A fitted model's guesses for possibly hypothetical materials (not first-principles results)

Task: estimate the ML-r²SCAN result for the (21-34) surface of Y6CrO12 in R-3.
Answer: estimated surface band gap 0.6 eV

Task: estimate the ML-r2SCAN+U result for a (10-14) slab of CoGeO3 in R-3.
Answer: estimated surface band gap 2.7 eV

Task: estimate the ML-r²SCAN result for a (100) slab of Ra5B4O10F2 in C2/c.
Answer: estimated surface band gap 3.7 eV

Q: What does ML-r²SCAN give for a (110) slab of tetragonal ZrO2?
A: The estimated surface band gap is 4.3 eV.

Q: What does ML-r²SCAN give for a (10-10) slab of Na3As in P6_3/mmc?
A: The estimated surface band gap is 0.6 eV.

Task: estimate the ML-r²SCAN result for a (12-1) slab of Na2Y3V2As3N4 in P2/c.
Answer: estimated surface band gap 0.2 eV

Q: What does ML-r²SCAN give for the (101) surface of TiO2 in P43212?
A: The estimated surface band gap is 2.8 eV.

Task: estimate the ML-r²SCAN result for a (131) slab of AmS2O9 in P-1.
Answer: estimated surface band gap 0.6 eV